These calculated values have been blurred a little, so none is exact.

If you need the hole barrier for Cm ScAl<sub>3</sub>N<sub>4</sub>(010) [wurtzite (11-20)] with a P6<sub>3</sub>/mmc Ru(10-11) overlayer (remark: this method failed a lab check: a barrier's change between two metals on one substrate), approximate r2SCAN+rVV10 with HSE06 band edges gives about 2.77 eV.
Applied to I-42m NiSi<sub>3</sub>P<sub>4</sub>(100) with an Im-3m Ta(100) overlayer (remark: this method failed a lab check: a barrier's change between two metals on one substrate), approximate r2SCAN+rVV10 with HSE06 band edges gives the hole barrier as about 0.4 eV.
If you need the hole barrier for the interface between TiCr<sub>2</sub> and GaP(001) (remark: this method failed its lab check), approximate r2SCAN with HSE06 band edges gives about 1.16 eV.
The approximate r2SCAN with HSE06 band edges functional places the hole barrier for the interface between V<sub>2</sub>H and 3C-SiC(110) (remark: this method failed its lab check) at 1.8 eV.
